Properties predicted by machine learning for possibly hypothetical materials:

At the ML-r2SCAN+rVV10 with HSE06 band edges level, ScAlN$_{2}$(010) [wurtzite (10-10)] on top of Ca$_{2}$Nb$_{2}$O$_{7}$(110) shows a conduction band offset of ScAlN$_{2}$ with respect to Ca$_{2}$Nb$_{2}$O$_{7}$ of 2.01 eV.

At the ML-r2SCAN+rVV10 shifted to the HSE06 gap level, orthorhombic KAgZrS$_{3}$ (Cmcm) shows an estimated absorption onset energy minus bandgap of 0.122 eV.

According to ML-DFT-r2SCAN, hexagonal YScN$_{2}$ (P6$_{3}$/mmc) has a tensile modulus of 258 GPa.

At the ML-r2SCAN with HSE06 band edges level, a chlorine-on-sulfur substitution (Cl$_{\mathrm{S}}$) in orthorhombic TlTaS$_{3}$ (Pnma) (at the chemical potential limit most favorable to the defect) (remark: further charges may be stable) shows a formation energy (charge +1, Fermi level at VBM) of -0.72 eV.

At the ML-DFT-r2SCAN level, monoclinic Ca$_{6}$P$_{3}$Ir$_{6}$Pt$_{11}$ (C2/m) shows an E$_{coh}$ (SOC) of 5.33 eV/atom.

According to ML-DFT-r2SCAN, triclinic C$_{28}$H$_{30}$O$_{2}$S$_{2}$ (P-1) has a bulk/shear modulus ratio of 2.22.

At the ML-r2SCAN shifted to the HSE06 gap level, Mg24Ti5RuN24 (P1) shows an optical absorption edge at 10 μm⁻¹ (direct transitions only) of 2.31 eV.

According to ML-DFT-r2SCAN, rhombohedral Sm$_{2}$SiO$_{4}$Se (R-3m) has a density ρ of 6.58 g cm⁻³.

At the ML-DFT-r2SCAN level, monoclinic Lu$_{10}$Al$_{6}$Zn$_{9}$Pd$_{20}$ (C2) shows a ρ·λ of 19.5 ×10⁻¹⁶ Ω m².

According to ML-r2SCAN+rVV10 shifted to the HSE06 gap, triclinic Tb$_{6}$NiI$_{10}$ (P-1) has an ideal solar cell efficiency for a 0.5 μm thick absorber with direct absorption only of 20.8 %.

According to ML-r2SCAN+rVV10, Tl2SbBr5 (C2) has an estimated direct band gap with SOC of 1.79 eV.

At the ML-r2SCAN+U level, triclinic Cu$_{3}$O$_{2}$(O$_{2}$) (P-1) shows an energy difference from the first conduction band to the next with the same spin of 0.22 eV.

At the ML-DFT-r2SCAN level, orthorhombic YFeOs (Pnma) shows a lowest plasmon excitation energy of 14.3 eV.

According to ML-DFT-r2SCAN, monoclinic MnRbGaAlO$_{6}$ (Cc) has a largest local moment of 2.31 Bohr magnetons.

At the ML-DFT-r2SCAN level, tetragonal Ca$_{4}$IrIn$_{3}$ (I4/mcm) shows a percentage of solar radiation absorbed by an opaque slab of 40.3 %.

At the ML-r2SCAN+rVV10 level, orthorhombic Ba$_{6}$Na$_{2}$Bi$_{6}$SbS$_{12}$ (Pbcm) shows a bulk modulus of 42 GPa.

According to ML-DFT-r2SCAN, rhombohedral Sr$_{2}$AlSn (R3m) has a single-crystal elastic constant C11 of 67 GPa.

According to ML-DFT-r2SCAN, rhombohedral Ti$_{2}$FeMo$_{3}$ (R-3m) has an ε″ (interband, 0.75 eV) of 66.

According to ML-DFT-HSE06, Os3Al2Ga2Si (P-4n2) has an estimated smallest direct gap of 1.24 eV.

At the ML-r2SCAN+U level, rhombohedral MgNiFeRuO$_{6}$ (R3) (300 K) shows a heat-capacity-weighted phonon–phonon linewidth in per cent of frequency of 1.51.

At the ML-DFT-r2SCAN level, Ba2ZrHfS6 (R-3m) shows a pressure derivative of the band gap of -44 meV/GPa.

According to ML-DFT-r2SCAN, tetragonal Nb$_{14}$Ga$_{2}$Fe$_{7}$NiAs$_{8}$ (P4/mmm) has a P(E$_{F}$) of -3 %.

According to ML-DFT-r2SCAN, tetragonal NdFeSi$_{3}$ (I4mm) has a phonon free energy at 100 K of 40.9 meV per atom.

According to ML-r2SCAN+rVV10, tetragonal Rb$_{2}$HgSiS$_{4}$ (I-4) has a c-axis electron effective mass of 0.50 m_e.

At the ML-DFT-r2SCAN level, ZnNi5 (P-3m1) shows an ε$_{2}$ at 633 nm of 19.0.

According to ML-DFT-r2SCAN, SrNi2Zn (R3m) has a lowest plasmon excitation energy of 8.4 eV.

According to ML-DFT-r2SCAN, Nd (P63/mmc) has a ρ·λ of 13.8 ×10⁻¹⁶ Ω m².

At the ML-DFT-HSE06 level, triclinic CaZnF$_{6}$ (P-1) shows an electronic dipole polarizability of 9.5 Å³ per formula unit.

At the ML-DFT-r2SCAN level, orthorhombic CuFAs (Pnma) shows a P(E$_{F}$) of -25 %.

According to ML-DFT-r2SCAN, rhombohedral Mn$_{3}$V$_{7}$IrW$_{21}$ (R-3m) has a single-crystal elastic constant C11 of 458 GPa.

At the ML-DFT-r2SCAN level, monoclinic Y$_{2}$Pd$_{5}$Zn$_{5}$ (C2/m) shows a volume-specific absorption cross-section σ$_{abs}$/V of a small sphere in H₂O (700–1350 nm) of 4.33 μm²/μm³.

At the ML-r2SCAN+rVV10 level, rhombohedral CsBi$_{28}$Pd$_{14}$Au$_{11}$ (R-3m) shows a max. plasma freq. of 3.80 eV.